Machine-learning estimates, not calculations

| crystal | space group | system | functional | remark | result |
|---|---|---|---|---|---|
| c-BN | - | single Cd atom replacing B immediately neighbouring substitutional C on the N site | estimated HSE06 | shallow levels aren't counted | ε(0/-1) above the valence band maximum 1.89 eV |
| bulk 2H-WS2 | - | Zn on the W sublattice with interstitial Mn as its nearest neighbour | ML-predicted HSE06 | shallow levels aren't counted | ε(0/-1) above the valence band maximum 0.51 eV |
| orthorhombic Si2N2O | - | one F atom in an interstitial position as a nearest neighbour of substitutional O on the Si site | ML-estimated HSE06 | shallow levels aren't counted | -3/-5 charge-state transition energy above the VBM 6.26 eV |
| HfO2 | Pca21 | Mo_Hf substitution next to an O atom at an interstitial site | surrogate HSE06 | shallow levels aren't counted | thermodynamic charge transition level (-2/-3) from the valence band 4.74 eV |
| w-AlN | - | nearest-neighbour configuration of the Cl-on-N substitution and one Ge atom in place of a host Al atom | ML-HSE06 | shallow levels aren't counted | position of the +1/-1 level above the VBM 5.11 eV |
| zinc-blende InP | - | P_In-C_i complex | surrogate HSE06 | shallow levels aren't counted | transition level above valence band (+1/0) 0.77 eV |
| rock-salt MgO | - | extra C atom between lattice sites next to a single N atom replacing O | ML-HSE06 | shallow levels aren't counted | E(-2/-3) − E_VBM 5.89 eV |
| hexagonal GaN | - | first-neighbour pair formed by interstitial C and Cl occupying one N site | ML-estimated HSE06 | shallow levels aren't counted | location of ε(+2/+1) above the valence band edge 1.59 eV |
| anatase (TiO2) | - | Mo_Ti-N_i pair | surrogate HSE06 | shallow levels aren't counted | thermodynamic 0/-1 level above the valence band 3.42 eV |
| wurtzite BeO | P63mc | substitutional Ba on the Be site paired with a single K interstitial at nearest-neighbour distance | estimated HSE06 | shallow levels aren't counted | position of the -1/-3 level above the VBM 9.34 eV |
| alpha-Al2O3 | R-3c | Na in place of one Al atom next to Se replacing an O atom | estimated HSE06 | shallow levels aren't counted | transition level for +4/+3 relative to the VBM 0.75 eV |
| β-Ga2O3 | - | nearest-neighbour pair of the Sr_Ga substitutional defect and Mo occupying one Ga site | ML-estimated HSE06 | shallow levels aren't counted | transition level above valence band (+1/0) 2.42 eV |
| β-Si3N4 | - | S in place of one N atom next to a vacant N site | ML-HSE06 | shallow levels aren't counted | thermodynamic -2/-3 level above the valence band 5.51 eV |
| Hf0.5Zr0.5O2 in hafnia's polar orthorhombic form, with Hf and Zr in alternate (001) planes | - | complex of P on the Zr site and a Si_O substitution | estimated HSE06 | shallow levels aren't counted | E(-3/-5) − E_VBM 5.35 eV |
| bixbyite Y2O3 | - | nearest-neighbor pair of P at an O site and an As atom occupying an Y site | ML-estimated HSE06 | shallow levels aren't counted | +3/+1 level, VBM-referenced 2.29 eV |
| 2H-MoS2 | - | substitutional Se on the S site and the Be_Mo substitutional defect on neighbouring sites | ML-HSE06 | shallow levels aren't counted | ε(-1/-2) referenced to the valence band edge 0.61 eV |
| argutite (GeO2) | - | H interstitial with the Fe-on-Ge substitution as its nearest neighbour | ML-predicted HSE06 | shallow levels aren't counted | +1/0 charge-state transition energy above the VBM 0.97 eV |
| bixbyite In2O3 | Ia-3 | Cr at an interstitial site adjacent to a single Cu interstitial | ML-predicted HSE06 | shallow levels aren't counted | thermodynamic charge transition level (+3/+2) from the valence band 1.78 eV |
| C | Fd-3m | 1NN complex of the Mg-on-C substitution with Cu at an interstitial site | ML-estimated HSE06 | shallow levels aren't counted | transition level for 0/-1 relative to the VBM 2.34 eV |
| baddeleyite (ZrO2) | - | extra Cu atom between lattice sites in the first coordination shell of the O interstitial | ML-predicted HSE06 | shallow levels aren't counted | thermodynamic charge transition level (+3/+2) from the valence band 0.68 eV |
| fluorite CeO2 | - | complex of a Ti_Ce substitution and an extra, interstitial C atom | estimated HSE06 | shallow levels aren't counted | 0/-1 charge-state transition energy above the VBM 3.1 eV |
| α-quartz SiO2 | - | Hf on Si's site next to S on O's site | ML-predicted HSE06 | shallow levels aren't counted | thermodynamic charge transition level (0/-2) from the valence band 7.26 eV |
| diamond cubic Si | Fd-3m | F on the Si site next to Sn on the Si site | surrogate HSE06 | shallow levels aren't counted | transition level above valence band (+1/0) 0.73 eV |
| hexagonal La2O3 | - | nearest-neighbor pair of a Ni atom at an interstitial site and a Zr atom occupying a La site | ML-HSE06 | shallow levels aren't counted | ε(-1/-2) − E_V 5.06 eV |
| germanium | - | nearest-neighbor pair of an extra, interstitial nitrogen atom and a Li_i interstitial | ML-HSE06 | shallow levels aren't counted | thermodynamic +1/0 level above the valence band 0.08 eV |
| CuAu-type InGaAs2 | - | nearest-neighbour pair of the Mg-on-Ga substitution and Mg occupying one Ga site, an ordered alloy | ML-estimated HSE06 | shallow levels aren't counted | transition level above valence band (0/-1) 0.01 eV |
| crystalline InGaZnO4, with Ga and Zn ordered in rows | - | single Zr atom replacing Zn as a nearest neighbour of a vacant Ga site | estimated HSE06 | shallow levels aren't counted | (0/-1) level measured from the valence band maximum 1.17 eV |
| tetragonal SrTiO3 | I4/mcm | C at a Ti site paired with interstitial Fe | ML-estimated HSE06 | shallow levels aren't counted | ε(+3/+2) − E_V 1.27 eV |
| GaSb-I | - | P substituting for Sb paired with a Li_i interstitial | ML-HSE06 | shallow levels aren't counted | thermodynamic +1/-1 level above the valence band 0.74 eV |
| 4H-SiC | - | tin at a silicon site next to an extra, interstitial nitrogen atom | ML-predicted HSE06 | shallow levels aren't counted | +2/+1 charge-state transition energy above the VBM 0.13 eV |
| rutile SnO2 | - | tellurium at an oxygen site next to an extra, interstitial fluorine atom | surrogate HSE06 | shallow levels aren't counted | +1/-1 level relative to the VBM 1.8 eV |
| cubic Sc2O3 | - | Ga on the O site next to Sc at an O site | surrogate HSE06 | shallow levels aren't counted | -1/-2 level relative to the VBM 4.85 eV |